1. Al–O-terminated diamond(111) interface: ML-r2SCAN with HSE06 band edges (remark: this method failed a lab check) electron barrier 3.12 eV
2. TlCoCl3 (P63/mmc, hexagonal): ML-r2SCAN+U+rVV10 formation energy -1.12 eV/atom
3. selenium in silver at 500 K: ML-r²SCAN free energy of segregation to grain boundaries -0.34 eV
4. Fe2ReTc(211) surface (Fm-3m, cubic): ML-GGA-PBEsol work function 4.63 eV
5. β-In0.25Ga1.75O3/β-Al1.25Ga0.75O3 on β-Al0.5In0.25Ga1.25O3(001): an ML model of a dielectric-dependent hybrid + spin-orbit coupling (remark: this method failed a lab check) electron barrier from the first layer into the second 1.21 eV
6. Ta2AlC(0001) [P63/mmc] on AlGaAs2(100) [P-4m2] [zincblende (110)]: ML-r2SCAN+rVV10 with HSE06 band edges (remark: this method failed a lab check) electron barrier 0.56 eV
7. ordered K0.5Na2.5Bi (P3m1, trigonal), point defect V_K: ML-r2SCAN+rVV10 with HSE06 band edges (remark: further charges may be stable) transition level above valence band (0/-1) 0.13 eV
8. Er8S (P-62m, hexagonal): ML-r²SCAN shear modulus 32.1 GPa
9. Ni3Ir2Sb (P-6m2, hexagonal): ML-r²SCAN phonon-limited resistivity at 300 K 27.3 μΩ cm
10. ScSe(100) [Fm-3m] on top of Ag3Sn(001) [Pmmn]: ML-r2SCAN+rVV10 (remark: this method failed a lab check) work of separation 1.07 J/m²
11. a-MgO on Ga2AsP: ML-r2SCAN with hybrid band edges (remark: a learned potential made the glass; this method failed a lab check) electron barrier 1.14 eV
12. C7H7ClO2 (P-3m1, trigonal): ML-r2SCAN+rVV10 formation energy -0.26 eV/atom